Crystal	Symmetry	Case	Functional	Median phonon group velocity (heat-carrying modes) [km s⁻¹]
LiAlSi₄S₈	F-43m	at 300 K	ML-DFT-r2SCAN	3.5
CaCd₃O₄	P-43m	at 300 K	ML-DFT-r2SCAN	2.1
CoPd3O6	Cmmm	at 300 K	ML-DFT-r2SCAN	3.4
AgZn₂GaS₄	Pmn2₁	at 300 K	ML-DFT-r2SCAN	2.2
Al₅P₃Se₂O	Pmm2	at 300 K	ML-DFT-r2SCAN	3.0
Sr4OI6	P63mc	at 300 K	ML-r2SCAN+rVV10	1.5
iron diindium tetraselenide	P-42m	at 300 K	ML-DFT-r2SCAN	1.7
CaGa2Se2S2	Pc	at 300 K	ML-DFT-r2SCAN	1.8
Cs₂Fe₃S₄	Fmmm	at 300 K	ML-r2SCAN+rVV10	1.7
Zn4CCl4O4	C2/m	at 300 K	ML-DFT-r2SCAN	2.0
Mg₂Zn₄PtO₈	Cm	at 300 K	ML-DFT-r2SCAN	2.9
YAlMoO₆	P-31c	at 300 K	ML-DFT-r2SCAN	3.4